Surrogate-model predictions

{"formula": "film of cubic Nb (110) on rhombohedral KLaTe2 (01-12)", "xc": "ML-predicted r2SCAN+rVV10", "remark": "this method failed a lab check: work of separation", "ideal work of separation [J/m2]": 1.25}
{"formula": "film of tetragonal TeO2 (110) on rhombohedral CdCl2 (0001)", "xc": "ML-predicted r2SCAN+rVV10", "ideal work of separation [J/m2]": 0.2}
{"formula": "film of tetragonal MoSi2 (110) on cubic AlSb (111)A", "xc": "ML-predicted r2SCAN+rVV10", "remark": "this method failed a lab check: work of separation", "ideal work of separation [J/m2]": 1.74}
{"formula": "Fm-3m Cu(100) on Pnma Na2S5(110)", "xc": "ML-predicted r2SCAN+rVV10", "remark": "this method failed a lab check: work of separation", "ideal work of separation [J/m2]": 1.51}